Formula & Symmetry & Case & Theory & Remark & Result \\
\hline
SrSiN$_{2}$ & Pnnm, orthorhombic & - & ML-HSEsol & - & static permittivity 15.1 \\
Ga$_{2}$SiS (10-10) surface & R32, rhombohedral & - & ML-r²SCAN & - & ionization potential 5.19 eV \\
TlNp$_{2}$O$_{6}$ & Imma, orthorhombic & - & ML-r2SCAN+U & - & predicted band gap 1.21 eV \\
BaCoSnO4 & P21 & - & ML-r2SCAN+U and HSE06 & - & electronic permittivity 3.64 \\
β-Ga$_{2}$O$_{3}$(100) with a TiPdGe overlayer & - & - & ML-r²SCAN & - & interface energy -1.14 J/m² \\
N-terminated diamond(111) with a Pb overlayer & - & - & ML-r2SCAN with HSE06 band edges & this method failed a lab check & electron barrier 0.51 eV \\
K$_{3}$As(0001) [P6$_{3}$/mmc]/TiO$_{2}$(100) [P4$_{2}$/mnm] stack & - & - & ML-r2SCAN+rVV10 with HSE06 band edges & - & valence offset (film less substrate) 2.75 eV \\
ZnIn$_{2}$SiAs$_{4}$ & P1, triclinic & - & ML-G0W0 with spin-orbit coupling & - & predicted band gap 1.16 eV \\
CuZnPS$_{4}$ & I-4, tetragonal & - & ML-r²SCAN & - & electronic permittivity by r2SCAN 6.18 \\
BeCaS$_{2}$ & Cm, monoclinic & - & ML-r²SCAN & - & electronic permittivity 4.74 \\
LaGe$_{3}$ (211) surface & Pm-3m, cubic & - & ML-r²SCAN & - & work function 3.56 eV \\
AlGaN$_{2}$(10-10) with a Be$_{2}$Fe overlayer & - & - & ML-r2SCAN with HSE06 band edges & this method failed a lab check & electron barrier 1.59 eV \\
FrF & P-1 & - & ML-r2SCAN+rVV10 & - & bulk modulus 24.5 GPa \\
AgVO$_{3}$·H$_{2}$O & Pnma, orthorhombic & substitutional Br impurity at the O site & ML-r2SCAN+rVV10 with HSE06 band edges & further charges may be stable & transition level above valence band (+1/0) 1.86 eV \\
amorphous GaAsTeSe (atomic ratio Ga:As:Te:Se = 10:45:9:36) & - & - & ML-r2SCAN+D3 & a learned potential made the glass & formation energy -0.09 eV/atom \\
amorphous FeMoPC (atomic ratio Fe:Mo:P:C = 71:10:10:9) & - & - & ML-r²SCAN & a learned potential made the glass & density 7.56 g/cm³ \\